Estimates, from a fitted model

compound | ML-estimated volume per atom [Å³/atom]
CeBaGe$_2$S$_6$ | 25
CuPtKS$_3$ | 21
Ni$_4$NdP$_2$ | 13.6
N1.5P0.5H8SnCl6 | 16.2
K$_2$Na$_{0.95}$Li$_{0.05}$Zn$_2$H$_5$C$_4$O$_{14}$ | 10.8
KLiH4S1.6Se0.4N2O6 | 11.7
InC$_2$H$_6$TeCl$_3$ | 16.8
Mn$_3$Ge$_2$C$_9$S$_2$O$_{14}$ | 16.6
monoclinic Zn$_4$V$_4$Rb$_2$O$_{15}$ (C2/c) | 15.7
CdH10C4N2Br4F6 | 13.7
TiZrBaO$_5$ | 13.6
Bi$_4$Cr$_3$GdO$_{12}$ | 12.8
Cu$_{0.96}$Zn$_{0.04}$I | 28
NaVPH4O7 | 9.8
BaH$_2$O$_{1.98}$S$_{0.02}$ | 13.1
Ag$_4$H$_6$Se$_2$S$_{11}$ | 18.4
Ca2LaSbO6 | 13.8
cubic CoYbSb (F$\bar{4}$3m) | 20
AgNd(SeO4)2 | 14.2
C$_{10}$Cl$_4$H$_{22}$Se$_2$Sr | 11.6
Cs2TcI6 | 42
Ag$_2$As$_9$P$_3$S$_9$I$_2$ | 25
Cu2Se2Cl2O5 | 16.0
K$_2$PtSi$_3$O$_9$ | 13.9
KNdCO4 | 14.3
Hg$_2$(H$_4$WO$_6$)(H$_6$WO$_6$)·2H$_2$O | 10.8
Mn$_8$Sr$_8$O$_{23}$ | 11.7
Mg$_3$LaB | 22
HfNa$_4$S$_4$ | 24
SrLa$_2$O$_4$ | 16.7
TmPt2.4As0.6 | 17.5
SnP$_2$I$_5$ | 36